compound, functional, remark, predicted optical band gap (Tauc) [eV]
amorphous S57B43 oxynitride with 45% N, ML-r²SCAN with HSE06's shift, a learned potential made the glass; this method failed a lab check, 4.06
a-Si0.62Ti0.2Al0.18O1.91, ML-r²SCAN with HSE06's shift, a learned potential made the glass; this method failed a lab check, 4.64
"a-SiAlOxNy (Si:Al = 56:44, O:N = 64:36)", ML-r²SCAN with HSE06's shift, a learned potential made the glass; this method failed a lab check, 5.34
"a-SiCaYOxNy (Si:Ca:Y = 72:17:11, O:N = 75:25)", ML-r²SCAN with HSE06's shift, a learned potential made the glass; this method failed a lab check, 5.33
a-Zr0.35Hf0.32Ta0.18Ti0.15O2.09, ML-r²SCAN with HSE06's shift, a learned potential made the glass; this method failed a lab check, 4.47
"a-PYAlOxNy (P:Y:Al = 44:38:18, O:N = 50:50)", ML-r²SCAN with HSE06's shift, a learned potential made the glass; this method failed a lab check, 4.41
amorphous Sn47In40S13 oxide, ML-r²SCAN with HSE06's shift, a learned potential made the glass; this method failed a lab check, 2.54
amorphous Sb24As21Se55, ML-r²SCAN with HSE06's shift, a learned potential made the glass; this method failed a lab check, 1.35
a-Si0.76Sc0.24O1.88, ML-r²SCAN with HSE06's shift, a learned potential made the glass; this method failed a lab check, 6.26
"a-SrSiOxNy (Sr:Si = 56:44, O:N = 83:17)", ML-r²SCAN with HSE06's shift, a learned potential made the glass; this method failed a lab check, 4.58
amorphous Si64Mo31Y5 oxynitride with 58% N, ML-r²SCAN with HSE06's shift, a learned potential made the glass; this method failed a lab check, 3.27
a-La0.59Sr0.28Ti0.13O1.425, ML-r²SCAN with HSE06's shift, a learned potential made the glass; this method failed a lab check, 4.58
a-Zr0.7Te0.3O2, ML-r²SCAN with HSE06's shift, a learned potential made the glass; this method failed a lab check, 4.09
"melt-quenched amorphous Y₂O₃–HfO₂–BaO (55 mol% Y₂O₃, 37.2 mol% HfO₂, 7.8 mol% BaO)", ML-r²SCAN with HSE06's shift, a learned potential made the glass; this method failed a lab check, 5.35
a-Ta0.6Al0.4O2.1, ML-r²SCAN with HSE06's shift, a learned potential made the glass; this method failed a lab check, 4.85
a-B0.57La0.27Ti0.16O1.58, ML-r²SCAN with HSE06's shift, a learned potential made the glass; this method failed a lab check, 4.50
a-Hf0.55In0.45O1.775, ML-r²SCAN with HSE06's shift, a learned potential made the glass; this method failed a lab check, 3.76
a-Si0.82Ga0.18O1.91, ML-r²SCAN with HSE06's shift, a learned potential made the glass; this method failed a lab check, 5.64
a-Si0.76B0.19Ba0.05O1.855, ML-r²SCAN with HSE06's shift, a learned potential made the glass; this method failed a lab check, 7.36
"a-ZrSiLuOxNy (Zr:Si:Lu = 47:37:16, O:N = 54:46)", ML-r²SCAN with HSE06's shift, a learned potential made the glass; this method failed a lab check, 3.53
amorphous Zr49Si31Hf20 oxide, ML-r²SCAN with HSE06's shift, a learned potential made the glass; this method failed a lab check, 5.41
a-Sn0.23Ge0.19Te0.34S0.24, ML-r²SCAN with HSE06's shift, a learned potential made the glass; this method failed a lab check, 0.72
amorphous Hf83Zr12Si5 oxide, ML-r²SCAN with HSE06's shift, a learned potential made the glass; this method failed a lab check, 5.41
"a-HfBOxNy (Hf:B = 70:30, O:N = 82:18)", ML-r²SCAN with HSE06's shift, a learned potential made the glass; this method failed a lab check, 4.31
a-Ge0.49Al0.23Si0.17Sn0.11O1.885, ML-r²SCAN with HSE06's shift, a learned potential made the glass; this method failed a lab check, 4.35
a-La0.61Mg0.39O1.305, ML-r²SCAN with HSE06's shift, a learned potential made the glass; this method failed a lab check, 4.91
a-Ti0.77Te0.23O2, ML-r²SCAN with HSE06's shift, a learned potential made the glass; this method failed a lab check, 3.73
a-Hf0.52Si0.24Ti0.13Mg0.11O1.89, ML-r²SCAN with HSE06's shift, a learned potential made the glass; this method failed a lab check, 4.42
amorphous Si32Hf25In22K21 oxide, ML-r²SCAN with HSE06's shift, a learned potential made the glass; this method failed a lab check, 4.48
"a-TiZrOxNy (Ti:Zr = 89:11, O:N = 90:10)", ML-r²SCAN with HSE06's shift, a learned potential made the glass; this method failed a lab check, 3.58
a-Ga0.04Ge0.22Te0.74, ML-r²SCAN with HSE06's shift, a learned potential made the glass; this method failed a lab check, 0.60
a-Ti0.4Zn0.35Nb0.25O1.775, ML-r²SCAN with HSE06's shift, a learned potential made the glass; this method failed a lab check, 4.11